Calculated results with some random noise added

Crystal  Case  Method  Remark  Transition level below conduction band (0/-1) [eV]
monoclinic HfO2  nearest-neighbour configuration of Sn on the Hf sublattice and a vacant Hf site  approximate HSE06  the host may rearrange around Sn_Hf–v_Hf(0); the host may rearrange around Sn_Hf–v_Hf(-1); Sn_Hf–v_Hf can rearrange into a lower defect  4.28